# A fitted model's guesses for possibly hypothetical materials

Within ML-r2SCAN+rVV10, a-Hf0.59Si0.15Zn0.14W0.12O1.98 (remark: a learned potential made the glass) is found to have a Young's modulus of 103 GPa.
Within ML-r²SCAN, Ta2Co4Si9As3 (space group No. 65) is found to have a resistivity at 300 K of 33.0 μΩ cm.
Within ML-r²SCAN, the Sn3Pd–amorphous HfO2 interface, interfacial oxygen 4.5 nm⁻² (remark: a learned potential made the glass) is found to have a unrelaxed work of separation of 2.41 J/m².
Ca10Ge3PtN4 (space group Amm2) was studied in ML-r²SCAN, where its plasma frequency equals 1.76 eV.
a-Al0.58Ti0.34La0.08O1.67 was studied in ML-r²SCAN (remark: a learned potential made the glass), where its static dielectric constant equals 15.7.
a-Hf0.13C0.55N0.24H0.08 (density 2.396 g/cm³) was studied in ML-r2SCAN+rVV10 (remark: a learned potential made the glass), where its formation energy equals -0.27 eV/atom.
Li4Y3AsS8 (space group No. 166) was studied in ML-r2SCANh, where its formation energy equals -1.73 eV per atom.
Within ML-HSE06, AlSn2Bi (space group No. 122) is found to have a predicted band gap of 0.06 eV.